Estimated by a model fitted to DFT

| crystal | method | remark | work of separation [J m-2] |
|---|---|---|---|
| MgPd(110) on top of ZrS2(0001) | estimated r²SCAN+rVV10 | this method failed a lab check: work of separation | 1.19 |
| LaRh2(111) on top of CaIn2P2(0001) | estimated r²SCAN+rVV10 | this method failed a lab check: work of separation | 2.15 |